Machine-learning estimates, not calculations

- 4H-silicon carbide, Cu interstitial paired with the vanadium interstitial: surrogate HSE06 (remark: shallow levels aren't counted) triple donor level (3+/2+) above Ev 0.76 eV
- hafnia in Pca21, No. 29, Ni interstitial migration, polar orthorhombic, singly positive: estimated r2SCAN migration barrier 1.78 eV